Estimates for ideal, clean interfaces

Crystal; Theory; Remark; Work of separation [J/m²]
cubic LaPd3(110)/tetragonal platinum(II) sulfide (101) interface; ML-estimated r2SCAN+rVV10; this method failed a lab check: work of separation; 2.36
FeSi-type PdGa(111)/cubic praseodymium hexaboride (111) interface; ML-estimated r2SCAN+rVV10; -; 2.06
tetragonal Hf3Te2(001)/cubic SrHg(100) interface; ML-estimated r2SCAN+rVV10; -; 1.06
tetragonal Ta3B2(111)/monoclinic tantalum diarsenide (20-1) interface; ML-estimated r2SCAN+rVV10; -; 3.77
Mo-ended molybdenum diboride (0001) (rhombohedral molybdenum diboride type)/iron(110) interface; ML-estimated r2SCAN+rVV10; this method has passed no lab check, and failed one on pairs that react; 5.14
TiAl-ended Ti3AlC(111) (antiperovskite type)/CuPd(110) interface; ML-estimated r2SCAN+rVV10; this method has passed no lab check, and failed one on pairs that react; 4.4
tetragonal Nb5Te4(110)/tetragonal bismuth oxyfluoride (001) interface; ML-estimated r2SCAN+rVV10; this method failed a lab check: work of separation; 0.62
rhombohedral RbSmO2(10-14)/rhombohedral calcium cyanamide (01-12) interface; ML-estimated r2SCAN+rVV10; -; 0.77
cubic YMg(110)/rhombohedral alumina(01-12) interface; ML-estimated r2SCAN+rVV10; this method failed a lab check: work of separation; 1.51
Fd-3m LiZn(111) on P63/mmc Zr(10-11); ML-estimated r2SCAN+rVV10; -; 1.99
rhombohedral RbSmSe2(0001)/rhombohedral boron(10-11) interface; ML-estimated r2SCAN+rVV10; -; 0.57
cubic AuZn(100)/trigonal beryllium fluoride (10-11) interface; ML-estimated r2SCAN+rVV10; this method failed a lab check: work of separation; 0.6
tetragonal MnIr(110)/hexagonal LaZn5(10-10) interface; ML-estimated r2SCAN+rVV10; -; 3.58
cubic carbon(100)/tetragonal CZTSe(100) interface; ML-estimated r2SCAN+rVV10; -; 2.17
Im-3m Cr(110) on P4/nmm LaSF(001); ML-estimated r2SCAN+rVV10; this method failed a lab check: work of separation; 1.74
orthorhombic hafnium disilicide (021)/rhombohedral calcium cyanamide (01-12) interface; ML-estimated r2SCAN+rVV10; this method failed a lab check: work of separation; 0.68
cubic Mo3Ga(100)/cubic Mo3Ge(100) interface; ML-estimated r2SCAN+rVV10; -; 5.3
L12 ThRh3(111)/hexagonal AuSn(0001) interface; ML-estimated r2SCAN+rVV10; -; 2.76
orthorhombic lanthanum gallate (100)/cubic potassium chloride (110) interface; ML-estimated r2SCAN+rVV10; -; 0.52
ReO3-type scandium fluoride (110)/tetragonal Si3Ge(112) [diamond structure (110)] interface; ML-estimated r2SCAN+rVV10; -; 1.27
tetragonal iron platinum (100)/tetragonal tin(110) interface; ML-estimated r2SCAN+rVV10; -; 2.88
hexagonal AuSn(10-10)/cubic YMg(100) interface; ML-estimated r2SCAN+rVV10; -; 2.79
tetragonal lutetium orthovanadate (100)/cubic potassium oxide (110) interface; ML-estimated r2SCAN+rVV10; -; 1.18
orthorhombic hafnium monosilicide (210)/chalcopyrite CuBS2(101) interface; ML-estimated r2SCAN+rVV10; this method failed a lab check: work of separation; 1.91